Estimated by a model fitted to DFT

{"compound": "m-HfO2", "system": "complex of P at the O position and Be at an interstitial site", "method": "ML-HSE06 hybrid DFT", "Eb for (P_O–Be_i)^{5+} from P_O^{3+} + Be_i^{2+} (positive means attraction) [eV]": -0.76}
{"compound": "3C-CSi", "system": "complex of Ge at the Si position and H at an interstitial site", "method": "ML-HSE06 hybrid DFT", "Eb for neutral pair from neutral constituents (positive means attraction) [eV]": 0.13}